ML estimates for real and hypothetical materials (not simulated directly):

We ran ML-DFT-r2SCAN on the (310) face of NiAuZn₂ (I4/mmm, #139) and found that its mean of the two principal surface stresses (tension positive) is 2.86 N/m. We ran ML-DFT-r2SCAN on the (110) face of tri-alpha-PbO2-type ZnTa₂O₆ and found that its mean of the two principal surface stresses (tension positive) is -0.22 N/m. When the (011) surface of Mg2Si5O12 (C222) is calculated with ML-DFT-r2SCAN, the mean of the two principal surface stresses (tension positive) is 1.13 N/m. When the (110) face of Fe₂PdAu (Fm3̄m, #225) is calculated with ML-DFT-r2SCAN, the mean of the two principal surface stresses (tension positive) is 2.02 N/m. We ran ML-r²SCAN+rVV10 on the (201) surface of RbNaCuP (Pmmn) and found that its mean of the two principal surface stresses (tension positive) is 0.23 N/m. We ran ML-DFT-r2SCAN on the (011) face of Pr₃Pd₄Al₄ (Immm, #71) and found that its mean of the two principal surface stresses (tension positive) is 1.19 N/m. When the (100) face of Cu₂CdSiSe₂S₂ (C2, #5) is calculated with ML-DFT-r2SCAN, the mean of the two principal surface stresses (tension positive) is -0.03 N/m. When the (011̄2) face of CaTiO₃ (R3c, #161) is calculated with ML-DFT-r2SCAN, the mean of the two principal surface stresses (tension positive) is 0.86 N/m. When the (0001) face of Sb₆Si (R3̄m, #166) is calculated with ML-DFT-r2SCAN, the mean of the two principal surface stresses (tension positive) is 0.45 N/m. We ran ML-DFT-r2SCAN on the (010) face of Mg₂CoAl₂ (C2/m, #12) and found that its mean of the two principal surface stresses (tension positive) is 0.78 N/m. When the (10-10) surface of Al8S (P-62m) is calculated with ML-DFT-r2SCAN, the mean of the two principal surface stresses (tension positive) is 1.03 N/m. We ran ML-r²SCAN+rVV10 on the (010) face of KPrSnS₄ (P2₁, #4) and found that its mean of the two principal surface stresses (tension positive) is 0.03 N/m. We ran ML-DFT-r2SCAN on the (001) surface of Tb2Ni2Mn (Immm) and found that its mean of the two principal surface stresses (tension positive) is 1.58 N/m. We ran ML-DFT-r2SCAN on the (111) face of ordered Mg₀.₅Zn₀.₅Mn (Fm3̄m, #225) and found that its mean of the two principal surface stresses (tension positive) is 0.84 N/m. We ran ML-DFT-r2SCAN on the (103) face of CaFe₂Ge₂ (I4/mmm, #139) and found that its mean of the two principal surface stresses (tension positive) is 0.30 N/m. We ran ML-r²SCAN+rVV10 on the (112̄0) face of Cd₂NiHgO₄ (R3m, #160) and found that its mean of the two principal surface stresses (tension positive) is 0.74 N/m.